ML estimates:

| Formula | Method | Remark | Young's modulus E [GPa] |
|---|---|---|---|
| glassy Si–Zr–O–N (40.4 at.% Si, 1.7 at.% Zr, 5.2 at.% O and 52.7 at.% N) | ML-r²SCAN+rVV10 | a learned potential made the glass | 240 |
| glassy Al–Si–Hf–O (13.9 at.% Al, 12.1 at.% Si, 9.6 at.% Hf and 64.3 at.% O) | ML-r²SCAN+rVV10 | a learned potential made the glass | 110 |
| amorphous Si57Ca27Al16 oxynitride with 31% N | ML-r²SCAN+rVV10 | a learned potential made the glass | 110 |
| amorphous Cu88Zr12 oxide | ML-r²SCAN+rVV10 | a learned potential made the glass | 82 |
| amorphous Ge23Ag6Te24Se47 | ML-r²SCAN+rVV10 | a learned potential made the glass | 20 |
| amorphous Al67Nb12B16Hf5 | ML-r2SCAN meta-GGA | a learned potential made the glass; the modulus is about 15% above a fully relaxed glass's | 132 |
| melt-quenched amorphous ZrNiB (atomic ratio Zr:Ni:B = 56:15:29) | ML-r2SCAN meta-GGA | a learned potential made the glass; the modulus is about 15% above a fully relaxed glass's | 114 |
| amorphous SnO<sub>2</sub>-Ga<sub>2</sub>O<sub>3</sub>-In<sub>2</sub>O<sub>3</sub> (molar ratio 65.8:23.5:10.7) | ML-r²SCAN+rVV10 | a learned potential made the glass | 127 |
| glassy GeAsTeSe (atomic ratio Ge:As:Te:Se = 2:9:54:35) | ML-r²SCAN+rVV10 | a learned potential made the glass | 17 |
| glassy Hf–Ti–Zr–Al–O (19.6 at.% Hf, 5.7 at.% Ti, 6.1 at.% Zr, 2.4 at.% Al and 66.3 at.% O) | ML-r²SCAN+rVV10 | a learned potential made the glass | 144 |
| melt-quenched amorphous ZrWB (atomic ratio Zr:W:B = 54:14:32) | ML-r2SCAN meta-GGA | a learned potential made the glass; the modulus is about 15% above a fully relaxed glass's | 134 |
| glassy Si–B–P–O (15.8 at.% Si, 12 at.% B, 6.5 at.% P and 65.8 at.% O) | ML-r²SCAN+rVV10 | a learned potential made the glass | 48 |
| glassy Al–Nb–Ta–O (19.5 at.% Al, 8.2 at.% Nb, 6.5 at.% Ta and 65.9 at.% O) | ML-r²SCAN+rVV10 | a learned potential made the glass | 116 |
| amorphous Si54C46 at 2.342 g/cm³ | ML-r²SCAN+rVV10 | a learned potential made the glass | 176 |
| amorphous Zn54Al32Ga14 oxide | ML-r²SCAN+rVV10 | a learned potential made the glass | 103 |
| glassy BC:H (10 at.% B, 62 at.% C and 28 at.% H, mass density 2.788 g cm⁻³) | ML-r²SCAN+rVV10 | a learned potential made the glass | 531 |
| glassy Ti–La–O (18.5 at.% Ti, 17.8 at.% La and 63.7 at.% O) | ML-r²SCAN+rVV10 | a learned potential made the glass | 96 |
| melt-quenched amorphous FeHfCoB (atomic ratio Fe:Hf:Co:B = 67:13:5:15) | ML-r2SCAN meta-GGA | a learned potential made the glass; the modulus is about 15% above a fully relaxed glass's | 150 |
| melt-quenched amorphous Y$_{3}$Zr$_{2}$ (mass density 2.131 g cm⁻³) | ML-r²SCAN+rVV10 | a learned potential made the glass | 47 |
| amorphous Hf66Ti34 oxide | ML-r²SCAN+rVV10 | a learned potential made the glass | 142 |
| amorphous Si46P41Sr13 oxide | ML-r²SCAN+rVV10 | a learned potential made the glass | 52 |
| glassy GaGeS (atomic ratio Ga:Ge:S = 8:46:46) | ML-r²SCAN+rVV10 | a learned potential made the glass | 45 |
| glassy Ti–Si–Nb–Pb–O (11.4 at.% Ti, 9 at.% Si, 7.2 at.% Nb, 6.9 at.% Pb and 65.6 at.% O) | ML-r²SCAN+rVV10 | a learned potential made the glass | 65 |
| amorphous Ge25Si27S48 | ML-r²SCAN+rVV10 | a learned potential made the glass | 28 |
| glassy Si–Ca–O–N (25.7 at.% Si, 18.6 at.% Ca, 27.3 at.% O and 28.4 at.% N) | ML-r²SCAN+rVV10 | a learned potential made the glass | 114 |
| glassy SiN:H (57 at.% Si, 38 at.% N and 5 at.% H, mass density 2.383 g cm⁻³) | ML-r²SCAN+rVV10 | a learned potential made the glass | 144 |
| glassy In–Ga–Zr–Sn–O (16.6 at.% In, 15.5 at.% Ga, 3.9 at.% Zr, 2.7 at.% Sn and 61.3 at.% O) | ML-r²SCAN+rVV10 | a learned potential made the glass | 115 |
| amorphous Si60Ca40 oxynitride with 30% N | ML-r²SCAN+rVV10 | a learned potential made the glass | 97 |
| amorphous Hf77Si20La3 oxide | ML-r²SCAN+rVV10 | a learned potential made the glass | 127 |
| glassy WSeS (atomic ratio W:Se:S = 32:41:27) | ML-r²SCAN+rVV10 | a learned potential made the glass | 46 |
| glassy Ti–Al–O–N (32.9 at.% Ti, 2.5 at.% Al, 54.9 at.% O and 9.7 at.% N) | ML-r²SCAN+rVV10 | a learned potential made the glass | 144 |
| amorphous Co52Ta24B17Ga7 | ML-r2SCAN meta-GGA | a learned potential made the glass; the modulus is about 15% above a fully relaxed glass's | 185 |